Provenance: each value below was estimated by a machine-learned model emulating the named method, and none was calculated or measured. Some random noise has been added.

The entry for the Ga monovacancy as a nearest neighbour of the Ge-on-In substitution in InGaZnO4 (P2/m) records the surrogate HSE06 binding energy (drop in energy from two distant neutral defects to one neutral pair) as about 2.7 eV.
Q: What is the surrogate HSE06 neutral-pair binding energy for the Zr interstitial and the Zr interstitial in adjacent positions in the zinc-blende ZnTe lattice? A: 0.86 eV.
If surrogate HSE06 is used for the C_i defect paired with Ta at a site normally held by Ga at nearest-neighbour distance in GaSb, the resulting complex binding energy (sum of the two neutral formation energies minus that of the neutral pair) is about 3.1 eV.
The binding energy (cost of moving the two defects far apart, all species neutral) obtained with surrogate HSE06 for the first-neighbour pair formed by the Ru interstitial and C substituting for Ti in SrTiO3 is about 1.9 eV.
System: Al2O3 (R-3c) containing Cl at an interstitial site and an interstitial Mn atom as nearest neighbours (remark: all defects neutral); functional: surrogate HSE06; defect-pair binding energy: 5.3 eV.
According to surrogate HSE06, the neutral binding energy (referenced to the two isolated neutral defects, positive if pairing is favoured) for Bi at a site normally held by Hf and an empty Hf lattice site side by side in hafnon, HfSiO4 equals about 4.4 eV.
Entry for one Ag atom in place of a host Be atom directly beside Sb substituting for O in wurtzite BeO: surrogate HSE06 pair stabilization energy (energy saved by combining two neutral defects into a neutral complex) = 2.03 eV.
Our surrogate HSE06 estimate of the neutral binding energy (referenced to the two isolated neutral defects, positive if pairing is favoured) for a vacant As site immediately neighbouring a single Nb interstitial in zinc-blende BAs is 4.53 eV.
According to surrogate HSE06, the binding energy (cost of moving the two defects far apart, all species neutral) for Sc at a site normally held by Be directly beside a single Ga atom replacing Be in BeO (P63mc) equals 1.4 eV.
